Values estimated by a neural network for real and hypothetical materials

formula; symmetry; functional; result
trigonal Ce2SeS2; P-3m1; ML-r2SCAN+rVV10 shifted to the HSE06 gap; n(E ⊥ c) at 589 nm 2.5
orthorhombic Sr4Pb4S9O3; Pnma; ML-DD-r2SCANH with spin-orbit coupling; E_g^dir − E_g (DD-r2SCANH) 0.02 eV
tetragonal La2ZnAg3Sn4; P-4m2; ML-DFT (r2SCAN); σ_abs/V for a small spherical nanoparticle in water at λ = 400–700 nm 14 μm²/μm³
trigonal Mg3In3NbSi2O14; P321; ML-r2SCAN+U and HSE06; max. coupling kt² 1.6 %
triclinic Co4SeS3; P-1; ML-r2SCAN+rVV10; centroid of the phonon DOS 227 1/cm
KZn4(BO3)3; P2/c; ML-hybrid DFT (HSE06); predicted direct band gap 4.9 eV
tetragonal WCo2Cu; P4/mmm; ML-DFT (r2SCAN); elastic stiffness constant C12 141 GPa
monoclinic Al2In2Ga8Ni2AgAu; P2; ML-r2SCAN+rVV10; elastic stiffness constant C44 32 GPa
rhombohedral HfMoIn4; R3m; ML-DFT (r2SCAN); spin polarization P at the Fermi energy 1 %
Sc2FeZn; Pmma; ML-DFT (r2SCAN); interband imaginary permittivity ε″ at 1.25 eV 16
rhombohedral TiTa3Re4; R-3m; ML-DFT (r2SCAN); T_Debye 373 K
monoclinic La6Ir2As; C2/m; ML-DFT (r2SCAN); unscreened Drude ħω_p 2.2 eV